Estimates, from a fitted model

Columns: ML-estimated fundamental band gap [eV]; ML-estimated formation enthalpy [eV per atom]; ML-estimated static dielectric constant; ML-estimated thermal conductivity [W/m·K]; ML-estimated Debye temperature [K]
Sm2EuZnO5 is 2.77, -3.3, 20.9, 2.38, 367
LiGa0.8In0.2Te2 is 1.91, -0.70, 9.5, 2.82, 188
Eu1 Ge1 Se4 Zn1 is 2.15, -1.1, 11.1, 1.17, 207
Sb0.5In1.5Te3 is 0.82, -0.30, 53, 0.55, 155
Cu2 Ge1 Mg1 Se4 is 1.61, -0.59, 10.4, 2.13, 256
BaSr2Sn3O9 is 3.86, -2.6, 18.8, 3.40, 522
Al1 La1 O6 W1 is 3.92, -3.1, 23.2, 3.43, 423
Ne0.96Tm0.04 is 15.35, -1.6, 2.73, 3.55, 101
Cs2Cd2S3 is 3.12, -1.1, 9.7, 0.75, 171
Zn1.94Mn0.06TaN3 is 2.51, -0.69, 13.5, 6.8, 389
Ag2 Eu3 Sn2 Te8 is 0.91, -0.9, 17.7, 0.66, 151
Cs2AgLuCl4.8F1.2 is 5.31, -2.4, 8.0, 0.479, 167
Ce1 Cu1 Mg1 S3 is 1.83, -1.7, 17.0, 1.31, 323
Bi6 Pb1 Se13 Sr3 is 0.49, -0.8, 96, 0.66, 184
Rb2.88Tc0.12Bi is 0.41, -0.41, 11.7, 0.61, 112
K0.5Cs0.5DySiS4 is 3.50, -1.7, 10.5, 1.01, 223